Source of all values: a machine-learned model estimating the named method's output, not calculations or measurements. Some random noise has been added.

As for an interface between ScRh and SiGe(110) containing the Zn-on-Si substitution (remark: an idealized interface), the interfacial segregation energy with ML-r2SCAN comes out at about -1.2 eV.
The ML-r2SCAN+rVV10 data give the interfacial work of separation (both surfaces relaxed, impurity retained by the one that binds it more strongly) for the Ag(001)/rutile-type MgF2(100) interface with 4.8e14 atoms/cm² of Mn (remark: this method failed a lab check: a work of adhesion's change between two substrates) as about 0.45 J/m².
This section concerns the Ir(001)/IrO2(101) (rutile structure) junction incorporating S at an areal density of 12.9 nm^-2 (remark: this method has passed no lab check, and failed one on pairs that react), whose work of separation (relaxed separated slabs minus the joined interface, per unit area, with the impurity on its preferred side) in ML-r2SCAN+rVV10 is 0.9 J/m2.
Method: ML-HSE06; property: neutral-pair binding energy (positive when the pair is more stable than its separate neutral parts); structure: the nearest-neighbour configuration of one H atom in place of a host Si atom and Y at a site normally held by Si in SiGe, ordered as zinc blende (the real alloy is random); value: about 2.40 eV.
With exchange and correlation described by ML-r2SCAN+rVV10, the work of adhesion (energy per area to part the interface into relaxed surfaces, leaving the impurity where the energy is lower) for an overlayer of Na(110) on LaAlO3(10-10) (rhombohedral perovskite structure) with 2.9 atoms of F per square nanometre at the buried interface (remark: this method failed a lab check: a work of adhesion's change between two substrates) is about 0.90 J/m2.
Method: ML-r2SCAN; property: solute segregation energy (energy with the dopant at its preferred interface site less that with it in the semiconductor); structure: a single P atom replacing Ge at the interface between Rh and Ge(001) (remark: an idealized interface); value: -1.47 eV.
The ML-r2SCAN data give the best-site segregation energy (interface minus semiconductor interior) for Ga at a site normally held by Ge at the Ni2Ge (Co2Si type)/Ge(110) interface (remark: an idealized interface) as -0.32 eV.
The value we adopt for the ML-r2SCAN solute segregation energy (energy with the dopant at its preferred interface site less that with it in the semiconductor) of one Pt atom in an interstitial position in the interfacial region of Ti3Cu4/Si(110) (remark: an idealized interface) is about -2.9 eV.
For the neutral-interstitial binding energy of interstitial Hf trapped by the Bi2V cluster in Ge, ML-HSE06 yields about 2.6 eV.
